## MgV2S6 (P3), vanadium vacancy
ML-r2SCAN with HSE06 band edges results
remark: further charges may be stable
trap level E_t − E_v (1+/0): 0.4 eV

## HfGeO4 (P2/c), Hf-on-O antisite
ML-r2SCAN with HSE06 band edges results
remark: further charges may be stable
trap level E_t − E_v (1+/0): 4.1 eV

## Cd2GeSnAs4 (I-4), Ge-on-Cd antisite
ML-r2SCAN with HSE06 band edges results
remark: further charges may be stable
trap level E_t − E_v (1+/0): 0.4 eV

## GeS2 (I-42d), Sb on Ge's site
ML-hybrid DFT (HSE06) results
remark: further charges may be stable
trap level E_t − E_v (1+/0): 1.8 eV

## ZrF4 (P2_1/c), Nb atom occupying a Zr lattice site
ML-r2SCAN with HSE06 band edges results
remark: further charges may be stable
trap level E_t − E_v (1+/0): 5.1 eV

## YScO3 (Pnma), Cu on Sc's site
ML-hybrid DFT (HSE06) results
remark: further charges may be stable
trap level E_t − E_v (1+/0): 0.5 eV

## SrB2Se4 (Fddd), B on Sr's site
ML-DD-RSH-CAM results
remark: further charges may be stable
trap level E_t − E_v (1+/0): 1.0 eV

## kesterite-type Cu2ZnSnS4, Er atom occupying a Cu lattice site
ML-hybrid DFT (HSE06) results
remark: further charges may be stable; 4f levels left out
trap level E_t − E_v (1+/0): 1.1 eV

## Rh2O3(II), N atom occupying an O lattice site
ML-DD-RSH-CAM results
remark: further charges may be stable
trap level E_t − E_v (1+/0): 0.3 eV

## BaCu2S2 (Fddd), Cu-on-S antisite
ML-DD-RSH-CAM results
remark: further charges may be stable
trap level E_t − E_v (1+/0): 1.3 eV

## BaSc2TiO6 (R3), Sc-on-Ba antisite
ML-hybrid DFT (HSE06) results
remark: further charges may be stable
trap level E_t − E_v (1+/0): 3.8 eV

## GeO(SeO3) (Pnma), O on Se's site
ML-r2SCAN with HSE06 band edges results
remark: further charges may be stable
trap level E_t − E_v (1+/0): 1.6 eV

## SrSnN2 (I-42d), N vacancy
ML-hybrid DFT (HSE06) results
remark: further charges may be stable
trap level E_t − E_v (1+/0): 1.8 eV

## CuC2N3 (Cmcm), Al on Cu's site
ML-r2SCAN+rVV10 with HSE06 band edges results
remark: further charges may be stable
trap level E_t − E_v (1+/0): 2.0 eV

## GaAl3N4 (P-43m), B on Al's site
ML-DD-RSH-CAM results
remark: further charges may be stable
trap level E_t − E_v (1+/0): 1.1 eV

## InGaSe3 (Cm), Ca on Ga's site
ML-DD-RSH-CAM results
remark: further charges may be stable
trap level E_t − E_v (1+/0): 0.3 eV

## SrMgP3O2N5 (P2_1/c), Al atom occupying a Mg lattice site
ML-hybrid DFT (HSE06) results
remark: further charges may be stable
trap level E_t − E_v (1+/0): 4.9 eV

## Cd2As2Te (P222_1), Te-on-As antisite
ML-r2SCAN+rVV10 with HSE06 band edges results
remark: further charges may be stable
trap level E_t − E_v (1+/0): 1.1 eV

## BaNiO2 (Cmcm), Ca atom occupying a Ba lattice site
ML-hybrid DFT (HSE06) results
remark: further charges may be stable
trap level E_t − E_v (1+/0): 0.1 eV

## Al2GeO5 (I41/amd), interstitial Ge
ML-r2SCAN with HSE06 band edges results
remark: further charges may be stable
trap level E_t − E_v (1+/0): 4.4 eV

## CaMoO4 (P2/c), Mo vacancy
ML-r2SCAN with HSE06 band edges results
remark: further charges may be stable
trap level E_t − E_v (1+/0): 1.6 eV

## Sc4C3 (I-43d), Al atom occupying a C lattice site
ML-hybrid DFT (HSE06) results
remark: further charges may be stable
trap level E_t − E_v (1+/0): 0.1 eV

## Mg6TiO8 (Fm-3m), native O interstitial
ML-hybrid DFT (HSE06) results
remark: further charges may be stable
trap level E_t − E_v (1+/0): 1.2 eV

## PtS (P42/m), F on S's site
ML-DD-RSH-CAM results
remark: further charges may be stable
trap level E_t − E_v (1+/0): 1.1 eV

## As2O3 (Pccn), interstitial Li
ML-hybrid DFT (HSE06) results
remark: further charges may be stable
trap level E_t − E_v (1+/0): 3.4 eV

## YZnSbO (P4/nmm), Sb-on-O antisite
ML-hybrid DFT (HSE06) results
remark: further charges may be stable
trap level E_t − E_v (1+/0): 0.5 eV

## Sr2Y2O5 (Ima2), interstitial Y
ML-DD-RSH-CAM results
remark: further charges may be stable
trap level E_t − E_v (1+/0): 5.5 eV

## CrHfTiO7 (Pbcm), Hf vacancy
ML-hybrid DFT (HSE06) results
remark: further charges may be stable
trap level E_t − E_v (1+/0): 1.2 eV

## Rb3NbSe4 (Pnma), F atom occupying a Se lattice site
ML-hybrid DFT (HSE06) results
remark: further charges may be stable
trap level E_t − E_v (1+/0): 1.9 eV

## ZnSc2S4 (Fd-3m), S vacancy
ML-hybrid DFT (HSE06) results
remark: further charges may be stable
trap level E_t − E_v (1+/0): 1.5 eV

## BaSr2IrO5 (Immm), Ir-on-Ba antisite
ML-r2SCAN with HSE06 band edges results
remark: further charges may be stable
trap level E_t − E_v (1+/0): 0.5 eV

## N2O4 (P2_1/c), P atom occupying an O lattice site
ML-r2SCAN with HSE06 band edges results
remark: further charges may be stable
trap level E_t − E_v (1+/0): 1.5 eV